Machine-learning estimates, not calculations

monoclinic hafnium(IV) oxide, W–Co complex (W_Hf–Co_i) | ML-estimated DFT-HSE06 | binding energy Eb (neutral defects, positive if bound): 0.44 eV